the interface of PbSnO₃ with KNbO₃, (001) orientation, at the in-plane lattice constant of SrTiO₃ was studied in an ML model of a dielectric-dependent hybrid + SOC (remark: this method failed a lab check), where its valence band lineup (PbSnO₃ measured from KNbO₃) equals 0.6 eV.
The neutral thallium vacancy (VTl) in NbYTlO₂ in Cm, #8 (Tl-rich) was studied in ML-DFT-r2SCAN, where its E_form equals 1.1 eV.
Nb (110) on top of LiTaO₃ (101̄0) (lithium niobate structure) was studied in ML-r2SCAN+rVV10 with HSE06 band edges, where its n-type Schottky barrier equals 0.8 eV.
Within ML-r2SCAN+U, AgV₂O₁₀As₂ in P2₁/c, #14 is found to have a bulk elastic modulus of 73 GPa.
GaLa₄Se₃ in Fm3̄m, #225 was studied in ML-DFT-r2SCAN, where its ωp equals 3.0 eV.
the interface of Hg₀.₆₂₅Mg₀.₃₇₅S₀.₈₁₂₅Se₀.₁₈₇₅ with MgSeTe (25% Te), (001) orientation, at the in-plane lattice constant of InP was studied in ML-HSE06 + SOC (remark: this method failed a lab check), where its conduction band lineup (MgSe₀.₇₅Te₀.₂₅ measured from Hg₀.₆₂₅Mg₀.₃₇₅S₀.₈₁₂₅Se₀.₁₈₇₅) equals 1.5 eV.
amorphous P74Mg26 oxide was studied in ML-r2SCAN with HSE06's shift (remark: a learned potential made the glass; this method failed a lab check), where its predicted Tauc band gap equals 7.4 eV.
Within ML-PBE0, Cs₂Pb₃FeC₂O₆F₂ in R3m, #160 is found to have a predicted VBM–CBM gap of 3.7 eV.